# Machine-learning estimates (not calculations)

| Crystal | Symmetry | System | Functional | Result |
|---|---|---|---|---|
| Sr2LaAu | Cmcm | - | ML-r²SCAN | shear modulus 11.3 GPa |
| NaTiVS4 | Cm | at 300 K | ML-r²SCAN | isotopically pure lattice thermal conductivity 2.52 W/(m K) |